Machine-learning estimates, not calculations

Q: What does ML-estimated r2SCAN+rVV10 give for Fm-3m Pb(100) on P-6m2 MoP(10-10)?
A: The work per unit area to separate the interface into two free surfaces is 1.33 J/m2.

Task: estimate the ML-estimated r2SCAN+rVV10 result for Ti3Al(10-10) on top of LaGaO3(110) (remark: this method failed a lab check: work of separation).
Answer: work per unit area to separate the interface into two free surfaces 3.22 J/m2

Q: What does ML-estimated r2SCAN+rVV10 give for Sb2S3(100) on top of SrMoO4(001)?
A: The work per unit area to separate the interface into two free surfaces is 0.26 J/m2.

Q: What does ML-estimated r2SCAN+rVV10 give for CdBr2(0001) on top of RbYS2(0001)?
A: The work per unit area to separate the interface into two free surfaces is 0.23 J/m2.

Q: What does ML-estimated r2SCAN+rVV10 give for the Cu(111)–MgCO3(10−14) interface (remark: this method failed a lab check: a work of adhesion's change between two substrates)?
A: The reversible work per unit area to separate the interface into two free surfaces is 0.53 J/m2.

Task: estimate the ML-estimated r2SCAN+rVV10 result for SrPd5(11-21) on top of YbPd(110).
Answer: work per unit area to separate the interface into two free surfaces 2.68 J/m2

Task: estimate the ML-estimated r2SCAN+rVV10 result for ZrH2(101) on top of TiTc(100).
Answer: work per unit area to separate the interface into two free surfaces 4 J/m2

Q: What does ML-estimated r2SCAN+rVV10 give for TiAl(101) on top of NiSi2(111)?
A: The work per unit area to separate the interface into two free surfaces is 2.88 J/m2.

Task: estimate the ML-estimated r2SCAN+rVV10 result for MnPt(001) on top of CaZn2As2(10-11) (remark: this method failed a lab check: work of separation).
Answer: work per unit area to separate the interface into two free surfaces 2.13 J/m2

Task: estimate the ML-estimated r2SCAN+rVV10 result for Sr3SnO(110) on top of NbGa3(101).
Answer: work per unit area to separate the interface into two free surfaces 1.52 J/m2

Q: What does ML-estimated r2SCAN+rVV10 give for Fm-3m NdTe(100) on Fm-3m NdSe(100)?
A: The work per unit area to separate the interface into two free surfaces is 0.84 J/m2.

Q: What does ML-estimated r2SCAN+rVV10 give for CuAl2(110) on top of InSe(0001) [P6_3/mmc] (remark: this method failed a lab check: work of separation)?
A: The work per unit area to separate the interface into two free surfaces is 0.47 J/m2.

Task: estimate the ML-estimated r2SCAN+rVV10 result for K(100) on top of LaSn3(110).
Answer: work per unit area to separate the interface into two free surfaces 0.88 J/m2

Task: estimate the ML-estimated r2SCAN+rVV10 result for HfH2(112) on top of In(001).
Answer: work per unit area to separate the interface into two free surfaces 1.55 J/m2

Q: What does ML-estimated r2SCAN+rVV10 give for P213 RhSi(100) on Pm-3m TmIn3(110)?
A: The work per unit area to separate the interface into two free surfaces is 2.35 J/m2.

Q: What does ML-estimated r2SCAN+rVV10 give for ScAl3(100) on top of ThCl4(001) (remark: this method failed a lab check: work of separation)?
A: The work per unit area to separate the interface into two free surfaces is 0.63 J/m2.

Task: estimate the ML-estimated r2SCAN+rVV10 result for ErMg(100) on top of Ta2B(001).
Answer: work per unit area to separate the interface into two free surfaces 3.46 J/m2

Task: estimate the ML-estimated r2SCAN+rVV10 result for P63/mmc Pm(0001) on Cmcm NbB(111).
Answer: work per unit area to separate the interface into two free surfaces 3.18 J/m2

Q: What does ML-estimated r2SCAN+rVV10 give for I4/mmm Y2BiO2(101) on Cmcm TiSi2(010)?
A: The work per unit area to separate the interface into two free surfaces is 1.57 J/m2.

Q: What does ML-estimated r2SCAN+rVV10 give for P63/mmc LiNbO2(0001) on P-3m1 SnS2(0001)?
A: The work per unit area to separate the interface into two free surfaces is 0.91 J/m2.

Task: estimate the ML-estimated r2SCAN+rVV10 result for CuAu3(111) on top of BaTiF6(01-12) (remark: this method failed a lab check: work of separation).
Answer: work per unit area to separate the interface into two free surfaces 0.42 J/m2

Task: estimate the ML-estimated r2SCAN+rVV10 result for IrGe(001) on top of Co2Si(100).
Answer: work per unit area to separate the interface into two free surfaces 3.7 J/m2

Task: estimate the ML-estimated r2SCAN+rVV10 result for NiS(11-20) on top of NaHF2(01-12) (remark: this method failed a lab check: work of separation).
Answer: work per unit area to separate the interface into two free surfaces 0.28 J/m2

Q: What does ML-estimated r2SCAN+rVV10 give for Zr(10-10) on top of IrGe4(10-11)?
A: The work per unit area to separate the interface into two free surfaces is 3.51 J/m2.